These notes report only estimates from a machine-learned model of what the named methods would give, not calculations or measurements. Some random noise has been added.

Method: ML-predicted r2SCAN+rVV10; property: work of separation after relaxation; structure: the Ni(111)/RuO2(110) (rutile structure) interface after the addition of an amount of Mn equivalent to 0.60 ML (remark: this method has passed no lab check, and failed one on pairs that react); value: 4.5 J/m².
The ML-predicted r2SCAN functional places the work of separation (relaxed separated slabs minus the joined interface, per unit area, with the impurity on its preferred side) for an interface holding 0.58 ML of S between Rh(001) and monazite-type LaPO4(010) (remark: not checked against measurements) at about 0.02 J/m2.
The ML-predicted r2SCAN relaxed work of separation (cost per unit area of detaching the film, with the impurity on the more favourable face) for a film of Ag(111) on TaN-ended ε-Fe2N-type Ta2N(11-21) with 5.9 H atoms per square nanometre at the interface (remark: not checked against measurements) is about 1.7 J/m2.
Property: work of separation; system: a layer of Ag(111) on a substrate of molybdenum disilicide-type MoSi2(001) with O impurities at 7.6e14 cm⁻² sandwiched between them (remark: not checked against measurements); ML-predicted r2SCAN value: about 0.3 J/m².
In the ML-predicted r2SCAN+rVV10 description of Ru(0001) in contact with YVO4(100) (zircon structure) across an interface containing 7.9 C atoms per square nanometre (remark: this method failed a lab check: a work of adhesion's change between two substrates), the work of adhesion (energy per area to part the interface into relaxed surfaces, leaving the impurity where the energy is lower) is about 1.0 J/m².
Our ML-predicted r2SCAN estimate of the impurity-modified work of separation for an interface holding Cl at 0.47 monolayer coverage between Au(111) and baryte-type BaSO4(100) (remark: not checked against measurements) is 0.0 J/m².
With exchange and correlation described by ML-predicted r2SCAN+rVV10, the relaxed work of adhesion for In(101) on baddeleyite-type ZrO2(001) with B at 12.7 atoms per nm² trapped beneath the film (remark: this method failed a lab check: a work of adhesion's change between two substrates) is 0.6 J/m².
The entry for Os(0001) on MoN(10-10) (δ-MoN structure) with 1.3e15 atoms/cm² of S where the two meet (remark: not checked against measurements) records the ML-predicted r2SCAN relaxed film-substrate work of separation as 0.91 J/m².
For a system consisting of the Ni(111)/N-ended ε-Fe2N-type Ta2N(-12-11) interface with S impurities at 1.3e15 cm⁻² (remark: not checked against measurements), the ML-predicted r2SCAN relaxed work of separation (cost per unit area of detaching the film, with the impurity on the more favourable face) is 2.3 J/m2.
Checked the ML-predicted r2SCAN+rVV10 work of adhesion (energy per area to part the interface into relaxed surfaces, leaving the impurity where the energy is lower) for the Ir(111)/baddeleyite-type ZrO2(111) stack with 7.1e14 atoms/cm² of S between the layers (remark: this method failed a lab check: a work of adhesion's change between two substrates) and got 0.4 J/m2.
If ML-predicted r2SCAN is used for the Mo(110)/W2C(111) (ζ-Fe2N structure) interface with 6.1e14 atoms/cm² of C (remark: not checked against measurements), the resulting impurity-modified work of separation is 4.1 J/m².
We consider Ag(111) on TaN-ended ε-Fe2N-type Ta2N(-12-11) with H impurities at 1.1e15 cm⁻² trapped beneath the film (remark: this method has passed no lab check, and failed one on pairs that react), for which the ML-predicted r2SCAN+rVV10 interfacial work of separation is 1.22 J/m².
The ML-predicted r2SCAN+rVV10 number for the separation energy per unit area (after relaxation, impurity kept on the side that minimizes the energy) of Ti5Si3(10-10) (Mn5Si3 structure) covered first with an amount of H equivalent to 0.80 ML and then with Ag(111) (remark: this method has passed no lab check, and failed one on pairs that react) is 1.4 J/m².
The ML-predicted r2SCAN+rVV10 prediction for the relaxed work of separation (cost per unit area of detaching the film, with the impurity on the more favourable face) of the Ga(010)/WSi-ended W5Si3(110) (W5Si3 structure) interface after the addition of 8.0 atoms of S per square nanometre (remark: this method has passed no lab check, and failed one on pairs that react) is 0.97 J/m2.
The relaxed film-substrate work of separation obtained with ML-predicted r2SCAN for the Ag(111)/Ta3N5(011) (pseudobrookite structure) boundary decorated with Al at a coverage of 0.87 ML (remark: not checked against measurements) is 1.50 J/m².
